Provenance: each value below was estimated by a machine-learned model emulating the named method, and none was calculated or measured. Some random noise has been added.

The interstitial-to-cluster binding energy that ML-HSE06 assigns to the B4V complex in diamond-cubic germanium (Fd-3m) after capturing nickel at an interstitial site (remark: all defects neutral) is 2.0 eV.
ML-r2SCAN dopant segregation energy for an extra carbon atom between lattice sites at the ZrSi/Si (110) interface (remark: an idealized interface): about -2.11 eV.
Using ML-HSE06, we find that the neutral-state binding energy for an added titanium atom on top of the layer paired with zinc at a site normally held by Mo at nearest-neighbour distance in single-layer MoSe₂ is 4.6 eV.
ML-HSE06 | a Cd-on-Si substitution neighboring an interstitial Na atom in zinc blende GeSi (atomically ordered alloy) | binding energy (positive if they attract) (between neutral defects) | about 1.35 eV
Going by ML-r2SCAN+rVV10, the work of separation (relaxed, with the impurity staying on whichever surface gives the lower energy) for a film of Cd (0001) on ZrO₂ (101) (tetragonal zirconia type) with 1.2e15 chlorine atoms per square centimetre at the interface (remark: this method failed a lab check: a work of adhesion's change between two substrates) should be about 0.6 J/m^2.
The ML-r2SCAN+rVV10 number for the interfacial work of separation of a layer of Sn (100) on a substrate of Ta-terminated aluminium diboride-type TaB₂ (0001) with chlorine at a dose of 7.1e14 cm^-2 sandwiched between them (remark: this method has passed no lab check, and failed one on pairs that react) is 0.52 J/m^2.
If ML-r2SCAN is used for the Sr₅Ge₃/Ge (110) heterointerface hosting a single silver interstitial (remark: an idealized interface), the resulting best-site segregation energy (interface minus semiconductor interior) is about -1.82 eV.
Applied to a single iron interstitial held at the vacancy-centred In4V cluster in Si (remark: all defects neutral), ML-HSE06 gives the binding energy of the added interstitial as about 1.38 eV.
In this work, the relaxed separation work (lower of the values for leaving the impurity on the film or on the substrate) for the In (101)/anti-anatase-type Mo₂N (100) interface with oxygen at 7.4 atoms per nm² (remark: not checked against measurements) at the ML-r2SCAN level is 0.9 J/m^2.
The ML-r2SCAN result for the relaxed separation energy per unit area of the Nb (110)/ζ-Fe2N-type V₂C (111) stack with sulfur at a coverage of 0.58 ML between the layers (remark: not checked against measurements) is about 1.8 J/m^2.
If you need the binding energy E<sub>b</sub> (neutral pair from neutral constituents, energy released on pairing) for a complex of a missing germanium atom and a bromine atom occupying a silicon lattice site in zinc-blende GeSi (chemically ordered alloy), ML-HSE06 gives about 2.74 eV.
For the work of separation (relaxed separated slabs minus the joined interface, per unit area, with the impurity on its preferred side) of a film of Re (0001) on anti-anatase-type Mo₂N (001) with 1.4e15 atoms/cm² of boron at the interface (remark: not checked against measurements), ML-r2SCAN yields 3.6 J/m^2.
[ML-HSE06] The association energy (energy cost of separating the pair) for neutral pair from neutral constituents for C at an interstitial site adjacent to a substitutional Ge impurity at the Hf site in monoclinic HZO (#7, an ordered alloy) is about 2.4 eV.
